Properties predicted by machine learning for known or invented materials

When amorphous Hf87Fe9Y4 oxynitride with 34% N is calculated with ML-r2SCAN+rVV10 (remark: a learned potential made the glass), the formation energy is -2.91 eV/atom. We ran ML-r2SCAN on a learned potential's paths on oxygen vacancy migration in monoclinic PdP₂O₇ [P2₁/c] (ion charge: -2, path: the easiest) and found that its migration barrier is 1.18 eV. We ran ML-r2SCAN+U on the (001) surface of MgMn7Zn8Si8O32 [P-1] and found that its surface energy is 0.97 J/m2. When orthorhombic WMoCo [Imma] is calculated with ML-r2SCAN meta-GGA, the plasma frequency is 3.41 eV.